Formula, Space group, Functional, Result
MnFe2Pd, Pmma, ML-r²SCAN, highest plasma frequency 5.30 eV
AuRhSnSe3, Cmcm, ML-r²SCAN, resistivity times mean free path along best axis 26.6 ×10⁻¹⁶ Ω m²